{"compound": "Pb(111)–LaOBr(001) (matlockite type) interface", "method": "ML-r2SCAN+rVV10 with HSE06 band edges", "electron barrier [eV]": 1.3}